# Output of a DFT surrogate for materials that may not exist (not calculations)

cubic Pd3Sn(100) on rhombohedral Ba3Nb2O8(0001) by ML-r2SCAN+rVV10 with HSE06 band edges (remark: this method failed a lab check) => electron barrier height 2.99 eV